Machine-learning estimates for materials that may not exist (not simulated directly):

Formula; Symmetry; Theory; Elastic stiffness constant C66 [GPa]
La₂CoNi₃P₄; P-4m2; ML-r2SCAN meta-GGA; 74.7